Q: What does ML-r2SCAN give for SrIrAl11 (C2/m)?
A: The reflectance (450 nm) is 70.9 %.

Q: What does ML-r2SCAN+U shifted to the HSE06 gap give for CaZnMn(PO₄)₂ (P1̄)?
A: The refractive index at long wavelengths is 1.70.

Q: What does ML-r2SCAN+U give for CoSnF₇ (Imma)?
A: The distance to the next conduction band of its spin is 0.03 eV.

Task: estimate the ML-r2SCAN+rVV10 result for a β-Mo₂N(001)/γ′-Cu₃Al(021) junction, fit 2.
Answer: contact potential -1.05 eV

Q: What does ML-r2SCAN give for Ba₃SrCo₁₀P₄ (Immm)?
A: The magnetic moment is 0.001 μB/atom.

Q: What does ML-r2SCAN give for Sc₅Zn₂Te (I4/mcm)?
A: The elastic constant (C33) is 101 GPa.

Task: estimate the ML-r2SCAN result for V₄GaS₃ (P6₃/mmc).
Answer: interband ε2 (1.25 eV) 25.7

Task: estimate the ML-r2SCAN+rVV10 result for Hf₃C (Pmmm).
Answer: transverse sound speed 2.54 km/s

Task: estimate the ML-r2SCAN result for CsLiOs₂O₈ (Pmn2₁).
Answer: zero point energy 65.4 meV/atom

Q: What does ML-r2SCAN shifted to the HSE06 gap give for MgSeO₃·3H₂O (P2₁3)?
A: The predicted onset above band gap is 0.055 eV.

Task: estimate the ML-r2SCAN result for BaY₂Mg₂TiGe₂Pt₄ (P4/mmm).
Answer: bulk over shear modulus 2.23

Q: What does ML-r2SCAN + spin-orbit coupling give for Rb₃CsMg₂Sn₂ (Pm)?
A: The conduction spin splitting coefficient α is 0.2232 eV Å.

Task: estimate the ML-r2SCAN result for Zn12Cu3Pt (P-4m2).
Answer: resistivity times mean free path along best axis 9.6 ×10⁻¹⁶ Ω m²

Q: What does ML-r2SCAN give for Zn₂NiPt₂Cu (Ibam)?
A: The highest plasma frequency is 5.17 eV.

Task: estimate the ML-r2SCAN+rVV10 and r2SCAN result for SrAg₂S₂ (P3̄m1).
Answer: electron polaron mass 0.230 m_e

Task: estimate the ML-r2SCAN+rVV10 result for Ce₃EuPb₃Br₄O₆ (P4̄2m).
Answer: cohesive energy 5.31 eV/atom